Crystal & Functional & Remark & Static k value \\
\hline
glassy Y$_{0.36}$Lu$_{0.26}$Si$_{0.2}$Hf$_{0.18}$O$_{1.69}$ & ML-r²SCAN & a learned potential made the glass & 14.6 \\
glassy In$_{0.14}$Ga$_{0.11}$Ge$_{0.08}$Te$_{0.67}$ & ML-r²SCAN & a learned potential made the glass & 24.0 \\
glassy Hf$_{0.73}$La$_{0.17}$Ge$_{0.1}$O$_{1.915}$ & ML-r²SCAN & a learned potential made the glass & 18.9 \\
amorphous Ga39Ni28Zn22Ge11 oxide & ML-r²SCAN & a learned potential made the glass & 11.6 \\
glassy Si$_{0.73}$Ti$_{0.27}$O$_{2}$ & ML-r²SCAN & a learned potential made the glass & 5.77 \\
glassy Zn$_{0.77}$Sn$_{0.14}$In$_{0.09}$O$_{1.19}$ & ML-r²SCAN & a learned potential made the glass & 13.7 \\
glassy Zr$_{0.55}$Hf$_{0.18}$Si$_{0.14}$Sc$_{0.13}$O$_{1.935}$ & ML-r²SCAN & a learned potential made the glass & 19.1 \\
glassy Si$_{0.66}$Y$_{0.26}$Zr$_{0.08}$O$_{1.87}$ & ML-r²SCAN & a learned potential made the glass & 8.1 \\
glassy In$_{0.51}$K$_{0.31}$Sn$_{0.18}$O$_{1.28}$ & ML-r²SCAN & a learned potential made the glass & 12.9 \\
glassy Al$_{0.41}$Hf$_{0.31}$Si$_{0.28}$O$_{1.795}$ & ML-r²SCAN & a learned potential made the glass & 9.6 \\
glassy Hf$_{0.2}$Bi$_{0.13}$Ge$_{0.19}$S$_{0.48}$ & ML-r²SCAN & a learned potential made the glass & 20.4 \\
amorphous Si86Lu14 oxynitride with 62% N & ML-r²SCAN & a learned potential made the glass & 8.5 \\
amorphous Fe83Ca17 oxynitride with 7% N & ML-r²SCAN & a learned potential made the glass & 14.6 \\
glassy Hf$_{0.56}$Zr$_{0.25}$Ti$_{0.19}$O$_{2}$ & ML-r²SCAN & a learned potential made the glass & 21.9 \\
amorphous Sb25Ge17Si11Se47 & ML-r²SCAN & a learned potential made the glass & 17.0 \\
a-Nb0.53Hf0.47O0.39N1.25 & ML-r²SCAN & a learned potential made the glass & 29.3 \\
glassy Ta$_{0.39}$Hf$_{0.24}$Si$_{0.19}$Zr$_{0.18}$O$_{2.195}$ & ML-r²SCAN & a learned potential made the glass & 14.9 \\
glassy Ga$_{0.37}$Si$_{0.16}$Te$_{0.47}$ & ML-r²SCAN & a learned potential made the glass & 14.7 \\
glassy B$_{0.52}$Sn$_{0.48}$O$_{1.74}$ & ML-r²SCAN & a learned potential made the glass & 9.2 \\
melt-quenched amorphous Hf$_{0.68}$Ge$_{0.09}$As$_{0.06}$Sb$_{0.17}$ & ML-r²SCAN & a learned potential made the glass & 18.6 \\
glassy Si$_{0.76}$Sr$_{0.18}$La$_{0.06}$O$_{1.79}$ & ML-r²SCAN & a learned potential made the glass & 6.71 \\
amorphous Sn39Zn31As30 oxide & ML-r²SCAN & a learned potential made the glass & 12.6 \\
glassy Ge$_{0.19}$As$_{0.17}$P$_{0.64}$ & ML-r²SCAN & a learned potential made the glass & 12.6 \\
amorphous Hf43Mo29Co28 oxide & ML-r²SCAN & a learned potential made the glass & 15.5 \\